Calculated results with some random noise added

| Formula | Symmetry | System | Functional | Remark | Result |
|---|---|---|---|---|---|
| alpha-quartz SiO2 | P3221 | H_i-Sn_Si associate | approximate HSE06 hybrid DFT | - | E_bind (Sn_Si× + H_i• ⇌ (Sn_Si-H_i)•, positive = bound) 0.24 eV |
| monoclinic HfO2 | P21/c | Sc_Hf-S_O associate | approximate HSE06 hybrid DFT | a level of S_O–Sc_Hf may be missing | E_bind (S_O•••• + Sc_Hf′ ⇌ (S_O-Sc_Hf)•••, positive = bound) 1.58 eV |
| InP | - | migration of the He interstitial, neutral charge state | approximate HSE06 hybrid DFT | - | three-dimensional migration energy 0.08 eV |
| monoclinic ZrO2 | P21/c | Hf on Zr's site next to a vacancy of O | approximate HSE06 hybrid DFT | - | E_bind (Fermi energy at mid-gap, positive = bound) 0.28 eV |
| monoclinic ZnGaInO4 | P2/m | V_In-Zn_Ga associate, long-range-ordered alloy | approximate HSE06 hybrid DFT | Zn_Ga–v_In(0) can rearrange into a lower defect; the host may rearrange around Zn_Ga–v_In(0); Zn_Ga–v_In can rearrange into a lower defect; the host may rearrange around v_In(0) | E_bind (Zn_Ga× + V_In× ⇌ (Zn_Ga-V_In)×, positive = bound) 0.78 eV |
| Si | - | P_Si-C_Si associate | approximate HSE06 hybrid DFT | - | E(0/−1) - E_VBM 0.59 eV |
| monoclinic ordered Hf0.5Zr0.5O2 | Pc | Sr_Hf-Si_Hf associate, long-range-ordered alloy | approximate HSE06 hybrid DFT | the host may rearrange around Si_Hf–Sr_Hf(0) | E(0/−2) - E_VBM 1.64 eV |
| ordered zinc-blende Si0.5Ge0.5 | - | migration of the Pd interstitial, neutral charge state | approximate r2SCAN meta-GGA | - | three-dimensional migration energy 0.56 eV |
| β-Si3N4 | - | migration of the As interstitial, 1- charge state | approximate HSE06 hybrid DFT | - | migration energy along [0 0 1] 0.22 eV |
| theta-Al2O3 | - | Si_Al-N_O associate | approximate HSE06 hybrid DFT | - | E(+2/+1) - E_VBM 0.79 eV |
| cubic Y2O3 | Ia-3 | V_O-N_O associate | approximate HSE06 hybrid DFT | N_O–v_O(+5) may not be converged | E_bind (N_O••• + V_O•• ⇌ (N_O-V_O)•••••, positive = bound) -1.22 eV |
| rutile TiO2 | - | migration of the N_O–V_O pair, 1+ charge state | approximate r2SCAN meta-GGA | The test that the top is a first-order saddle didn't settle | three-dimensional migration energy 1.6 eV |